Output of a DFT surrogate for materials that may not exist (not simulated directly):

## Au(111) [Fm-3m] deposited on PdS2(001) [Pbca]
ML-r2SCAN+rVV10 results
shortest film–substrate distance: 2.55 Å

## ZnSe2(100) [Pa-3] deposited on Ge(110) [Fd-3m], lattice match 3
ML-r2SCAN+rVV10 results
shortest film–substrate distance: 2.38 Å

## C2/c LiTa3O8(010) on F-43m CuI(100), fit 2
ML-r2SCAN+rVV10 results
shortest film–substrate distance: 2.01 Å

## LuN(100) [Fm-3m] deposited on NaO(10-10) [P-62m], lattice match 2
ML-r2SCAN+rVV10 results
shortest film–substrate distance: 2.19 Å

## TaAs2(20-1) [C2/m] deposited on AlP(110) [F-43m]
ML-r2SCAN+rVV10 results
shortest film–substrate distance: 2.36 Å

## C2/m NiPS3(001) on P-3m1 SrMg2Bi2(10-11)
ML-r2SCAN+rVV10 results
shortest film–substrate distance: 2.81 Å

## Cc Cu2SiSe3(010) on R3c BiFeO3(11-20)
ML-r2SCAN+rVV10 results
shortest film–substrate distance: 1.70 Å

## Ta(100) [Im-3m] deposited on Sb(01-15) [R-3m], lattice match 4
ML-r2SCAN+rVV10 results
shortest film–substrate distance: 2.77 Å

## CdF2(110) [Fm-3m] deposited on CdS(110) [F-43m]
ML-r2SCAN+rVV10 results
shortest film–substrate distance: 2.24 Å

## LaPt2(110) [Fd-3m] deposited on Hf2Ge(112) [I4/mcm]
ML-r2SCAN+rVV10 results
shortest film–substrate distance: 2.48 Å

## W(100) [Im-3m] deposited on SrCN2(01-12) [R-3m]
ML-r2SCAN+rVV10 results
shortest film–substrate distance: 2.10 Å

## Bi3Se4(0001) [R-3m] deposited on LaTe(100) [Fm-3m]
ML-r2SCAN+rVV10 results
shortest film–substrate distance: 2.90 Å

## B4C(010) [Cm] deposited on Nb2C(100) [Pnma]
ML-r2SCAN+rVV10 results
shortest film–substrate distance: 1.69 Å

## SrMg(110) [Pm-3m] deposited on AgCl(110) [Fm-3m], lattice match 2
ML-r2SCAN+rVV10 results
shortest film–substrate distance: 2.45 Å

## TaN(10-10) [P-6m2] deposited on Ti3SiC2(0001) [P6_3/mmc]
ML-r2SCAN+rVV10 results
shortest film–substrate distance: 2.04 Å

## ZnTe(110) [F-43m] deposited on Sr4As2O(001) [I4/mmm]
ML-r2SCAN+rVV10 results
shortest film–substrate distance: 2.42 Å

## Fm-3m ScS(100) on Pnma Ru2Si(100)
ML-r2SCAN+rVV10 results
shortest film–substrate distance: 2.35 Å

## Aea2 Si2CN4(100) on I41/amd ScVO4(100)
ML-r2SCAN+rVV10 results
shortest film–substrate distance: 1.68 Å

## NbAs(001) [I4_1md] deposited on GeO2(100) [P4_2/mnm]
ML-r2SCAN+rVV10 results
shortest film–substrate distance: 1.98 Å

## Ba2Nb5O9(001) [P4/mmm] deposited on RuSi(100) [P2_13]
ML-r2SCAN+rVV10 results
shortest film–substrate distance: 2.05 Å

## TaC(100) [Fm-3m] deposited on CoAsS(120) [Pca2_1]
ML-r2SCAN+rVV10 results
shortest film–substrate distance: 2.23 Å

## P-3m1 PtS2(0001) on I41/amd In2S3(001)
ML-r2SCAN+rVV10 results
shortest film–substrate distance: 2.99 Å

## CoB(001) [Pnma] deposited on CuAu(110) [P4/mmm], lattice match 4
ML-r2SCAN+rVV10 results
shortest film–substrate distance: 2.08 Å

## R-3m KYS2(0001) on F-43m BeS(110)
ML-r2SCAN+rVV10 results
shortest film–substrate distance: 3.26 Å

## OsO2(101) [P4_2/mnm] deposited on Ti5Al2C3(0001) [R-3m]
ML-r2SCAN+rVV10 results
shortest film–substrate distance: 1.96 Å

## La2SiO5(100) [P2_1/c] deposited on SrP(10-10) [P-62m]
ML-r2SCAN+rVV10 results
shortest film–substrate distance: 2.48 Å

## R-3m CdCN2(01-12) on P-3m1 SnSe2(0001)
ML-r2SCAN+rVV10 results
shortest film–substrate distance: 3.11 Å

## Li3TaO4(001) [C2/c] deposited on TiO2(112) [I4_1/amd]
ML-r2SCAN+rVV10 results
shortest film–substrate distance: 1.89 Å

## F-43m BAs(110) on R-3 La4Ti3O12(0001)
ML-r2SCAN+rVV10 results
shortest film–substrate distance: 2.88 Å

## Pm-3m AuZn(110) on F-43m BP(110)
ML-r2SCAN+rVV10 results
shortest film–substrate distance: 2.17 Å

## NiSi2(111) [Fm-3m] deposited on Zr3AlN(001) [Cmcm]
ML-r2SCAN+rVV10 results
shortest film–substrate distance: 2.41 Å

## Fm-3m Pt(111) on R-3m SrCN2(01-12)
ML-r2SCAN+rVV10 results
shortest film–substrate distance: 2.11 Å